Provenance: each value below was estimated by a machine-learned model emulating the named method, and none was calculated or measured. Some random noise has been added.

For a single sulfur interstitial at the Mg2La (relaxed from COD 2206344)/Si(111) interface (remark: an idealized interface), the surrogate r2SCAN energy of segregation (dopant at the optimal interface site minus dopant in the semiconductor) is -3.35 eV.
Modelling the Te4V complex in Ge after capturing the Pd_i defect with surrogate HSE06, one finds that the trapping energy (energy released when the neutral cluster binds one more neutral interstitial) is about 1.0 eV.
When the interface between Sn(100) and Ti-terminated Ti3SiC2(0001) containing 12.3 oxygen atoms per square nanometre (remark: not checked against measurements) is treated with surrogate r2SCAN, the work of separation is 0.46 J m-2.
For a system consisting of one platinum atom in an interstitial position at the boundary between Si(110) and a film of ZrH (remark: an idealized interface), the surrogate r2SCAN segregation energy (dopant energy at the best interface site minus that inside the semiconductor) is about -2.6 eV.
Surrogate HSE06 | Mn on Mo's site next to interstitial Hf in 2H-MoS2 (P63/mmc) | complex binding energy (isolated defects minus complex) for neutral defects | 0.9 eV
Note on the RhSi (FeSi type)/SiGe(110) interface with an extra tungsten atom between lattice sites (remark: an idealized interface): segregation energy per atom (most stable interface position minus a position inside the semiconductor) with surrogate r2SCAN is about -2.4 eV.
Based on surrogate HSE06, the pair binding energy (neutral pair from neutral constituents, isolated defects minus complex) for a La–Mn defect pair (La(Cd)–Mnᵢ) in cubic cadmium(II) telluride is estimated at about 0.80 eV.
Checked the surrogate r²SCAN+rVV10 relaxed interfacial work of separation for Ru(0001) on SnO2(110) with boron impurities at 1.1e15 cm⁻² trapped beneath the film (remark: this method failed a lab check: a work of adhesion's change between two substrates) and got about 2.9 J m-2.
In surrogate r2SCAN, the segregation energy per dopant atom associated with substitutional magnesium on the Si site located at the Si(111)/ReSi boundary (remark: an idealized interface) is -3.52 eV.
What does surrogate HSE06 give for the pairing energy (isolated neutral defects minus neutral pair, positive if bound) of the first-neighbour pair formed by one niobium atom adsorbed on the sheet and one phosphorus atom in place of a host S atom in MoS2 monolayer? about 1.28 eV.
For a system consisting of a dopant-vacancy complex of composition Te2V in α-Ge after capturing an extra iron atom between lattice sites (remark: all defects neutral), the surrogate HSE06 interstitial trapping energy is about 2.6 eV.
When the Ga-C pair (Ga(Si)–C(Si)) in zinc-blende Si0.5Ge0.5 (F-43m, cubic, an ordered alloy) is treated with surrogate HSE06, the binding energy of the complex (energy cost of separating the pair) for neutral defects is 0.0 eV.
The surrogate HSE06 functional places the defect-pair binding energy for the zirconium adatom with carbon substituting for Mo as its nearest neighbour in MoS2 monolayer (remark: all defects neutral) at 6.2 eV.
As for the vacancy-centred Te2V cluster in silicon after capturing a single sodium interstitial, the attachment energy (one extra neutral interstitial joining a neutral cluster, positive if bound) with surrogate HSE06 comes out at about 1.8 eV.
As for a pair made of Pt substituting for Ga and B at an interstitial site in indium gallium zinc oxide (P2/m, an ordered alloy), the pair binding energy for neutral pair from neutral constituents (positive means attraction) with surrogate HSE06 comes out at about 2.21 eV.
